Calculated results with some random noise added

wurtzite GaN (space group P63mc), S on the N site beside As in place of one N atom by approximate HSE06 -> binding energy of the pair in charge state +1 -0.02 eV
HfZrO4 (space group Pc), complex of Ti at a site normally held by Hf and the Sc_Hf substitutional defect at nearest-neighbour separation, an ordered alloy by approximate HSE06 -> binding energy (positive if they attract) (between neutral defects) -0.32 eV
bixbyite Y2O3, Al_Y-Zr_Y complex by approximate HSE06 -> thermodynamic charge transition level (0/-1) from the valence band 5.36 eV
diamond cubic Si (space group Fd-3m), Ge_Si-Pt_Si complex by approximate HSE06 -> binding energy (positive if they attract) (between neutral defects) -0.19 eV
alpha-Al2O3 (space group R-3c), nitrogen atom occupying an oxygen site beside magnesium substituting for aluminum by approximate HSE06 -> binding energy for Mg_Al(-1) + N_O(0) → Mg_Al–N_O(-1) 0.14 eV
β-Ga2O3 (space group C2/m), 1NN complex of the Zr-on-Ga substitution with the Zr_Ga substitutional defect by approximate HSE06 -> binding energy in the neutral charge state -0.45 eV
monoclinic HfO2, S substituting for O and Ba at a site normally held by Hf on neighbouring sites by approximate HSE06 (remark: the host may rearrange around Ba_Hf(0)) -> neutral-state association energy 3.52 eV
wurtzite AlN, one Mg atom in place of a host Al atom immediately neighbouring the Ga-on-Al substitution by approximate HSE06 -> complex binding energy, Ga_Al(0) + Mg_Al(0) → Ga_Al–Mg_Al(0) -0.15 eV